a-Se0.72S0.24Ga0.04 / ML-r²SCAN+D3 (remark: a learned potential made the glass) / predicted band gap (tail states excluded): 1.6 eV
a-Al0.55Si0.31La0.14O1.66 / ML-hybrid DFT (HSE06) (remark: a learned potential made the glass) / predicted E_g (with band tails): 5.5 eV
YInO3 [P63cm] / ML-r²SCANh (remark: without LO-TO splitting) / ω_max(Γ): 650 cm-1
Ir20Sn7 [R-3], (12-32) surface / ML-r²SCAN+rVV10 / E_vac − E_F: 4.9 eV
1L-GaSe/W(111) interface / ML-r²SCAN+rVV10 / work of separation without relaxation: 3.7 J/m2
interface of MgS with In0.75Al0.25As0.3125P0.6875 (substrate: InP(001)) / ML-HSE06 + SOC (remark: this method failed a lab check) / valence band offset ΔE_v (positive if lower in In0.75Al0.25As0.3125P0.6875): -1.9 eV
Ga9Rh3Sc2 [Cmcm], (310) surface / ML-DFT (r2SCAN) / surface energy σ: 1.4 J/m2
P21/c LaTaO4(001) on F-43m GaP(110), fit 2 / ML-r²SCAN+rVV10 with HSE06 band edges / valence band offset ΔE_v (positive if lower in GaP): -3.0 eV
V2BaK4S8 [Ibam], temperature: 300 K / ML-r²SCAN+rVV10 / isotopically pure lattice thermal conductivity: 0.5 W m-1 K-1
Ir7Ta [P-6m2], (0001) surface / an ML model of the study of adsorption in HSE06+D4 (starting from r²SCAN's structures) / CO adsorption energy (HSE06+D4): -2.5 eV
AlMg4B10 [P6/mmm], (0001) surface / ML-DFT (r2SCAN) / E_vac − E_F: 4.1 eV
Zn4Te3Se [P-43m], Li interstitial / an ML model of the study of a defect (r²SCAN+rVV10, against HSE06's band edges) (remark: further charges may be stable) / defect formation energy (DFE) with E_F at the center of the band gap, under defect-favoring growth conditions: 0.5 eV
a-Al0.49Hf0.49Sr0.02O1.73 / ML-r²SCAN with HSE06's shift (remark: a learned potential made the glass; this method failed a lab check) / predicted E_g (Tauc): 5.7 eV
a-Ba0.37Zn0.27Al0.24Si0.12O1.24 / ML-r²SCAN+rVV10 (remark: a learned potential made the glass) / ρ: 4.6 g/cm^3
Ge3N4 [Fd-3m], (111) surface, from the bulk band edges / ML-hybrid DFT (HSE06) / VBM depth below vacuum: 6.6 eV
Fe3MgC [P4mm] / ML-DFT (r2SCAN) / Drude plasma frequency: 2.5 eV